At the ML-DFT-r2SCAN level, PdSbO₃ (Pmma, no. 51) shows a predicted band-gap energy of 0.00 eV.
According to ML-DFT-r2SCAN, La2TlRh3Al4 (P-4m2) has a predicted band-gap energy of 0.00 eV.
According to ML-r2SCAN+rVV10 with HSE06 band edges, Sr_Ag in K₃Ag₃As₂ (R3̄m, no. 166) (remark: further charges may be stable) has an ε(+/0) − Ev of 1.47 eV.
According to ML-r2SCAN+rVV10, the Cr(110)/1L Bi₂Te₃ junction has an unrelaxed W_sep of 3.39 J/m^2.
According to ML-DFT-r2SCAN, ordered TiSb₀.₅P₀.₅ (P6₃/mmc, no. 194) has a resistivity ρ at 300 K of 30.8 μΩ-cm.
According to ML-DFT-r2SCAN, CaLa3Fe2Ti2Sb2N6 (P4mm) has a predicted band-gap energy of 0.00 eV.
At the ML-r2SCAN+rVV10 level, a Mo(110)/W₂C(111) stack (remark: this method failed a lab check) shows a W_sep of 4.49 J/m^2.
According to ML-DFT-r2SCAN, V5YSi2 (P-4m2) has a bulk elastic modulus of 139 GPa.
According to ML-DFT-r2SCAN, Lu₂Ti₂O₇ (C222, no. 21) has a CBM effective mass of 2.19 m_0.
At the ML-r2SCAN with HSE06 band edges level, Se_O in K₃VO₃Se (P2₁/m, no. 11) (remark: further charges may be stable) shows an ε(+/0) − Ev of 0.61 eV.
According to ML-r2SCAN+rVV10, Sr₄Ge₂Te₃Se₄O(2 0 3̄) surface (P1̄, no. 2) has a VBM depth below vacuum of 5.14 eV.
According to ML-r2SCAN+rVV10, Hf₃Ge₂(100) on BP(110) (remark: this method failed a lab check) has a W_sep of 2.90 J/m^2.
At the ML-RPBE level, Sc₂SiAs(0 0 1) surface (I4₁/amd, no. 141) shows a RPBE ΔE_ads(*S) of -0.79 eV.
According to ML-DFT-r2SCAN, a dilute Li impurity in Ag (Fm3̄m, no. 225) has a solution enthalpy referenced to the pure solute element of -0.28 eV.
At the ML-r2SCAN+rVV10 with HSE06 band edges level, the Pd(111)/1L SnSe junction (remark: this method failed a lab check) shows an n-type Schottky barrier height of 0.71 eV.
According to ML-r2SCAN on a learned potential's paths, Va_N migration in Ce₃Cr₂N₆ (I4/mmm, no. 139) (path: the easiest) has a migration barrier Em of 1.10 eV.
At the ML-r2SCAN+rVV10 with HSE06 band edges level, Dy₂O₃(110) grown on SrO(100) (remark: 4f levels left out) shows an Ev(Dy₂O₃) - Ev(SrO) of -0.45 eV.
At the ML-DFT-HSE06 level, glassy Sn–As–Sb–Se (25 at.% Sn, 27 at.% As, 13 at.% Sb and 35 at.% Se) (remark: a learned potential made the glass) shows a predicted bandgap energy with band tails omitted of 1.49 eV.
According to ML-DFT-r2SCAN, C₇H₉BO₃(2 1 0) surface (P2₁/c, no. 14) has a surface energy σ of 0.11 J/m^2.
According to ML-r2SCAN+rVV10, a dilute Rh impurity in C (P6₃/mmc, no. 194) has a solution enthalpy referenced to the pure solute element of 5.53 eV.
At the ML-r2SCAN+rVV10 with HSE06 band edges level, CsBr(110) covered by MoP(101̄0) (remark: this method failed a lab check) shows an n-type Schottky barrier height of 4.11 eV.
According to ML-r2SCAN+rVV10, PaHSe₂ (R3m, no. 160) has a CBM effective mass of 5.7 m_0.
According to ML-DFT-HSE06, LaFeHf₂O₅ (I4/mcm, no. 140) has a predicted band-gap energy of 0.30 eV.
At the ML-r2SCAN with HSE06 band edges level, the CdSe(101̄0)/NiSb₂ interface (remark: this method failed a lab check) shows an n-type Schottky barrier height of 0.17 eV.